Ca3RhAg2 (space group P63cm)
functional: ML-r2SCAN
unscreened plasma frequency: 3.19 eV

Ca1 Ge1 O6 Se1(10-12) surface (space group P-6c2), from the bulk band edges
functional: ML-r2SCAN
IP: 8.11 eV

amorphous SiO2/HfO2 stack with a layer of zirconium oxide
functional: ML-r2SCAN
remark: a learned potential made the glass; this method failed a lab check; the HfO2 is largely crystalline
ΔVt: -0.091 V

amorphous Si0.72B0.17Ta0.11Ox
functional: ML-r²SCAN+rVV10
remark: a learned potential made the glass
E-modulus: 57 GPa

Zn0.6875Cd0.3125Se/ZnSe0.8125Te0.1875 on InP(110)
functional: ML-HSE06+SOC
remark: this method failed a lab check
hole barrier from Zn0.6875Cd0.3125Se into ZnSe0.8125Te0.1875: -0.30 eV

zirconium rhodium silicide Zr4RhSi3 (space group Pmm2)
functional: ML-HSE06
predicted band gap: 0.00 eV

Mn1 Ni1 O6 Si2 (space group P21/c), neutral V_O defect, in the oxygen-rich limit
functional: ML-r²SCAN+U
formation energy: 5.71 eV

amorphous Si-Y-O-N (cation ratio Si:Y = 67:33, N/(N+O) = 0.23)
functional: an ML model of a learned potential
mass density (ρ): 3.50 g/cm³